Surrogate-model predictions

crystal  symmetry  case  method  remark  result
IGZO (InGaZnO4)  P2/m, #10  complex formed by W substituting for Zn and Fe substituting for In, an ordered alloy  ML-predicted HSE  -  binding energy (positive if they attract) (Fermi level at mid-gap) 0.24 eV
monoclinic HfO2  P21/c  Na on Hf's site next to a vacancy of Hf  ML-predicted HSE  shallow levels aren't counted  transition level above valence band (-1/-3) 1.88 eV
YF3  Pnma  Fe migration by the interstitial mechanism, orthorhombic, charge +2  estimated r²SCAN  -  migration barrier 1.5 eV
hexagonal lanthana  P-3m1, #164  complex formed by K in an interstitial position and N substituting for O  ML-estimated HSE  -  binding energy (positive if they attract) (N_O(-1) + K_i(-1) → N_O–K_i(-2)) 0.15 eV
ordered Hf0.5Zr0.5O2  Pc, #7  complex formed by a Zr interstitial and Lu substituting for Hf, an ordered alloy  ML-predicted HSE  -  binding energy (positive if they attract) (between neutral defects) 4.29 eV
wurtzite aluminum nitride  -  complex formed by a N interstitial and Cl substituting for N  ML-estimated HSE  -  binding energy (positive if they attract) (Fermi level at the valence band's top) -2.75 eV
c-silicon  -  complex formed by substitutional Pd and substitutional C  surrogate HSE  shallow levels aren't counted  transition level above valence band (0/-1) 0.95 eV
rhombohedral LAO  R-3c, #167  complex formed by Ge substituting for La and Be substituting for La  ML-predicted HSE  shallow levels aren't counted  transition level above valence band (+2/+1) 0.6 eV
zinc-blende aluminum arsenide  F-43m, #216  complex formed by Li substituting for Al and Fe substituting for Al  ML-predicted HSE  -  binding energy (positive if they attract) (Fe_Al(0) + Li_Al(-2) → Fe_Al–Li_Al(-2)) 0.11 eV
romarchite (tin monoxide)  -  complex formed by Na substituting for Sn and Ag substituting for Sn  estimated HSE  -  binding energy (positive if they attract) (between neutral defects) 0.46 eV
rutile SnO2  P42/mnm  As on Sn's site next to Se on O's site  estimated HSE  shallow levels aren't counted  transition level below conduction band (+1/-1) 0.09 eV
cubic diamond (carbon)  -  complex formed by a C interstitial and substitutional Si  estimated HSE  shallow levels aren't counted  transition level above valence band (-1/-2) 4.59 eV
4H-SiC  P63mc  Sr on C's site next to a vacancy of C  estimated HSE  shallow levels aren't counted  transition level above valence band (0/-1) 2.33 eV
wurtzite gallium nitride  -  complex formed by P substituting for N and Hf substituting for Ga  ML-HSE  -  binding energy (positive if they attract) (Fermi level at the valence band's top) -0.38 eV
ordered In0.5Ga0.5As  P-4m2, #115  migration of the Mn interstitial, ordered zinc-blende, 1+ charge state  ML-predicted r²SCAN  -  migration barrier 0.39 eV
wurtzite beryllium oxide  -  complex formed by W substituting for Be and Hf substituting for Be  ML-estimated HSE  shallow levels aren't counted  transition level above valence band (+1/0) 6.34 eV